README: all listed values are machine-learned estimates of what the stated method would give and should not be cited as calculations or measurements. Some random noise has been added.

For the TiN(001)/SiC(110) (zinc blende type) stack with 6.5 Cl atoms per square nanometre between the layers (remark: not checked against measurements), the film-substrate work of separation (including relaxation, with the impurity remaining on the surface where it is more stable) at the surrogate r²SCAN level of theory is about 0.3 J/m^2.
If you need the relaxed separation work (lower of the values for leaving the impurity on the film or on the substrate) for the Ag(001)/rock salt-type TiN(110) interface with N impurities at 1.1e15 cm⁻² (remark: this method has passed no lab check, and failed one on pairs that react), surrogate r2SCAN+rVV10 gives 1.50 J/m^2.
For the interface between K(110) and calcium hexaboride-type LaB6(111) containing 9.4e14 atoms/cm² of H (remark: this method has passed no lab check, and failed one on pairs that react), the relaxed work of separation (impurity left on the energetically preferred surface) at the surrogate r2SCAN+rVV10 level of theory is about 1.0 J/m^2.
In the surrogate r²SCAN description of TiN(001) on anti-CdI2-type Ta2C(01-12) with 5.9e14 atoms/cm² of Si trapped beneath the film (remark: not checked against measurements), the film-substrate work of separation (including relaxation, with the impurity remaining on the surface where it is more stable) is 1.0 J/m^2.
The surrogate r2SCAN+rVV10 result for the separation energy per unit area (after relaxation, impurity kept on the side that minimizes the energy) of the Mo(110)/rock salt-type KCl(001) interface with P at a coverage of 1/3 ML (remark: this method failed a lab check: a work of adhesion's change between two substrates) is 0.4 J/m^2.
Going by surrogate r²SCAN, the relaxed separation energy per unit area for an interface holding Cl at 0.44 monolayer coverage between Ag(111) and Hf-terminated aluminium diboride-type HfB2(0001) (remark: not checked against measurements) should be about 0.3 J/m^2.
For the Cu(111)/zircon-type HfSiO4(101) interface with Cl at a dose of 8.0e14 cm^-2 (remark: this method failed a lab check: a work of adhesion's change between two substrates), the surrogate r2SCAN+rVV10 work of separation (relaxed separated slabs minus the joined interface, per unit area, with the impurity on its preferred side) is about 0.6 J/m^2.
Surrogate r²SCAN | the Sb(0001)/C-terminated ζ-Fe2N-type W2C(110) interface with S at an areal density of 12.5 nm^-2 (remark: not checked against measurements) | relaxed separation energy per unit area | 0.1 J/m^2
The surrogate r2SCAN+rVV10 result for the relaxed interfacial work of separation of a layer of Ca(111) on a substrate of bixbyite-type Sc2O3(110) with 2.2e14 atoms/cm² of C sandwiched between them (remark: this method failed a lab check: a work of adhesion's change between two substrates) is 1.0 J/m^2.
Note on Ni(111) on ZrO2(111) (baddeleyite type) with 5.1 atoms/nm² of O where the two meet (remark: not checked against measurements): work of separation (relaxed, with the impurity staying on whichever surface gives the lower energy) with surrogate r²SCAN is about 1.1 J/m^2.
System: Pt(001) bonded to delafossite-type PdCoO2(01-12) with 8.7 atoms/nm² of Mg in between (remark: this method has passed no lab check, and failed one on pairs that react); functional: surrogate r2SCAN+rVV10; work of separation: about 2.7 J/m^2.
The surrogate r2SCAN+rVV10 functional places the relaxed work of adhesion for Au(001) on CuAl2-type Ni2B(112) with H at 4.7 atoms per nm² trapped beneath the film (remark: this method has passed no lab check, and failed one on pairs that react) at 2.4 J/m^2.
The surrogate r²SCAN prediction for the work of adhesion (energy per area to part the interface into relaxed surfaces, leaving the impurity where the energy is lower) of Pt3Sn(111)/litharge-type PbO(001) with S impurities at 1.1e15 cm⁻² between film and substrate (remark: not checked against measurements) is 0.04 J/m^2.
Entry for wurtzite-type ZnO(11-20) coated with Pt(111), with 12.6 atoms/nm² of F at the boundary (remark: not checked against measurements): surrogate r²SCAN interfacial work of separation = 1.1 J/m^2.
If surrogate r2SCAN+rVV10 is used for Cd(0001) bonded to Al2O3(100) (β-gallia type) with Ti impurities at 3.1e14 cm⁻² in between (remark: this method failed a lab check: a work of adhesion's change between two substrates), the resulting impurity-modified work of separation is 0.50 J/m^2.
The table lists the surrogate r²SCAN relaxed interfacial work of separation for the Ru(0001)/fluorite-type CaF2(111) interface after the addition of N at a dose of 1.1e15 cm^-2 (remark: not checked against measurements) as about 0.0 J/m^2.
The surrogate r²SCAN functional places the relaxed work of separation for Pd(111)/WC-terminated ζ-Fe2N-type W2C(110) with S at 5.0 atoms per nm² between film and substrate (remark: not checked against measurements) at 1.57 J/m^2.
We consider an overlayer of Bi(0001) on CuAl2-type Ta2Si(101) with 7.4 atoms/nm² of Mn at the buried interface (remark: not checked against measurements), for which the surrogate r²SCAN separation energy per unit area (after relaxation, impurity kept on the side that minimizes the energy) is 2.0 J/m^2.
